Calculated results with some random noise added

## diamond cubic Si (Fd-3m), As on Si's site next to Pt on Si's site
approximate HSE06 results
binding energy of the complex (positive if bound) for As(Si)⁺¹ + Pt(Si)⁻¹ + e⁻ → (As(Si)–Pt(Si))⁻¹: 0.53 eV

## monoclinic hafnium(IV) oxide, S(O)–La(Hf) center
approximate HSE06 results
remark: the host may rearrange around La_Hf–S_O(+7); La_Hf–S_O(+7) may not be converged; La_Hf–S_O(+5) may not be converged; the host may rearrange around La_Hf–S_O(+5); a level of La_Hf–S_O may be missing
(+5/+7) transition level above the valence band: 0.48 eV

## monoclinic ordered Hf₀.₅Zr₀.₅O₂ (Pc), V(Hf)–W(Hf) center, an ordered alloy
approximate HSE06 results
remark: W_Hf–v_Hf(-4) may not be converged; W_Hf–v_Hf(-5) may not be converged; W_Hf–v_Hf can rearrange into a lower defect; a level of W_Hf–v_Hf may be missing
(-5/-4) transition level above the valence band: 4.69 eV

## 4H-SiC (P63mc), interstitial C next to interstitial F
approximate HSE06 results
(-2/-1) double acceptor level above the valence band: 2.63 eV